Estimated by a model fitted to DFT

Compound  Symmetry  System  Functional  Result
wurtzite AlN  -  1NN complex of one B atom in place of a host Al atom with Sn occupying one Al site  ML-predicted HSE06  binding energy evaluated at the conduction band's bottom 0.72 eV
α-Al2O3  R-3c  Sn on Al's site next to interstitial Cu  ML-estimated HSE06  binding energy (positive if they attract) (Fermi level at mid-gap) -0.27 eV
germanium  -  single O interstitial in the first coordination shell of the O_Ge substitutional defect  estimated HSE06  binding energy (positive if they attract) (between neutral defects) 1.2 eV
polar orthorhombic HfO2  -  nearest-neighbor pair of a C atom at an interstitial site and Si on the Hf site  surrogate HSE06  charge-neutral pair binding energy 2.05 eV
hafnon, HfSiO4  -  substitutional Ge on the Si sublattice paired with a vacancy on the O site  estimated HSE06  binding energy (positive if they attract) (Ge_Si(-2) + v_O(0) → Ge_Si–v_O(-2)) 1.63 eV
quartz (SiO2)  P3221  Mg_Si-Te_O complex  ML-HSE06  pair binding energy for a Fermi level at mid-gap 2.39 eV
β-Ga2O3  -  one Mg atom in place of a host Ga atom with Sr on the Ga sublattice as its nearest neighbour  ML-predicted HSE06  complex binding energy, Mg_Ga(-1) + Sr_Ga(0) → Mg_Ga–Sr_Ga(-1) 0.25 eV
2H-WSe2  P63/mmc  1NN complex of Re at a site normally held by W with the S-on-Se substitution  estimated HSE06  binding energy of the pair in charge state -1 -0.03 eV
diamond cubic Si  -  Al on Si's site next to interstitial Cl  ML-HSE06  binding energy (positive if they attract) (Fermi level at mid-gap) 1 eV
alpha-GaN  -  Mg_Ga-Co_i pair  ML-estimated HSE06  complex binding energy for total charge 0 0.77 eV
2H-MoS2  -  Ta occupying one Mo site directly beside substitutional Ta on the Mo site  surrogate HSE06  binding energy (Fermi level at the conduction band's bottom) -0.54 eV
Hf0.5Zr0.5O2 in hafnia's polar orthorhombic form, with Hf and Zr in alternate (001) planes  -  nearest-neighbor pair of a zirconium atom at an interstitial site and yttrium on the hafnium site  ML-estimated HSE06  defect-pair binding energy for Y_Hf(-1) + Zr_i(-1) → Y_Hf–Zr_i(-2) 0.12 eV